These calculated values have been blurred a little, so none is exact.

Approximate dielectric-dependent hybrid with spin–orbit coupling puts the electron barrier from the first layer into the second for SrZrxTi1−xO3 (x = 0.5)/PbSnO3, coherently strained to (001)-oriented PbSnO3 (remark: this method failed a lab check: barrier for electrons) at about -0.9 eV.
The value we adopt for the approximate r²SCAN segregation energy (from the interior of GaP) of O as an interstitial at the interface of GaP on Si(001) (1.69×10¹⁴ per cm²) is -1.60 eV.
Our approximate HSE06 estimate of the binding energy (positive if they attract) (Fermi level at the valence band's top) for an oxygen divacancy (VO–VO) in dicopper oxide (Cu2O) (Pn-3m) is 0.50 eV.
For Sr on Hf's site next to Ti on Hf's site in HfO2 (Pca21) (remark: the host may rearrange around Sr_Hf–Ti_Hf(+1); the host may rearrange around Sr_Hf–Ti_Hf(0)), the transition level above valence band (+1/0) at the approximate PBE0 level of theory is about 0.91 eV.
According to approximate r²SCAN, the partition energy (inside In0.5Al0.5As less inside In0.5Ga0.5As) for substitutional B on the Al, Ga or In site at the In0.5Al0.5As/In0.5Ga0.5As(001) heterointerface (1.44×10¹⁴/cm²) equals 0.16 eV.
The value we adopt for the approximate r²SCAN binding energy (positive if they attract) (C_Si(0) + C_i(-1) → C_Si–C_i(-1)) of C on Si's site next to interstitial C in diamond cubic Si (Fd-3m) is about 1.75 eV.
Next is HfSSe/MoSe2 bilayer (remark: this method failed a lab check: barrier for holes), where approximate r2SCAN+rVV10 with HSE06 band edges puts the hole barrier from the lower sheet into the upper at about 0.25 eV.
The value we adopt for the approximate r2SCAN+rVV10 with HSE06 band edges hole barrier of CdTe(110) with a ZrTe3(001) overlayer (remark: this method failed a lab check: a barrier's change between two metals on one substrate) is about 0.6 eV.
Within approximate HSE06, the binding energy (positive if they attract) (between neutral defects) for a Mg atom occupying a Ga lattice site neighboring a Mg atom occupying a Ga lattice site (MgGa–MgGa) in gallium monophosphide (GaP) comes to -0.07 eV.
The approximate LDA (VASP, on a learned potential's structure, mesh ang: 32) value of the segregation energy per defect for the Ru(10-11) GB with C_i at site 2 and C_i at site 3 is about -0.46 eV.
Applied to a Ga atom occupying an Al lattice site neighboring a Ti atom occupying an Al lattice site (GaAl–TiAl) in α-aluminium oxide (R-3c), approximate r²SCAN gives the transition level above valence band (0/-1) as about 5.57 eV.
Evaluating the binding energy (positive if they attract) (between neutral defects) for C on As's site next to In on Ga's site in zinc-blende GaAs (F-43m) with approximate HSE06 gives about 0.2 eV.
In the case of a C atom occupying an O lattice site neighboring a Ti atom occupying a Hf lattice site (CO–TiHf) in ferroelectric orthorhombic hafnium dioxide, the metastable transition level above valence band (+2/+1) from approximate r²SCAN is 2.41 eV.
Within approximate HSE06, the segregation energy (from the interior of Ge) for Na in an interfacial interstitial site of the Ge-on-Si(110) heterostructure (1.59×10¹⁴/cm²) comes to 0.0 eV.
The approximate HSE06 value of the partition energy (inside Al0.25Ga0.75As less inside GaAs) for Fe incorporated on Al or Ga sites at the Al0.25Ga0.75As/GaAs(001) heterojunction interface (1.56×10¹⁴/cm²) is 0.00 eV.
Within approximate r2SCAN+rVV10, the work of separation for TiAl(101) on LiCl(001) (rock salt structure) (remark: this method failed a lab check: a work of adhesion's change between two substrates) comes to about 0.6 J/m².
Using approximate HSE06, we find that the migration barrier (in all three dimensions) for migration of the Ge interstitial in aluminium arsenide (AlAs) (2+ charge state) is about 1.5 eV.
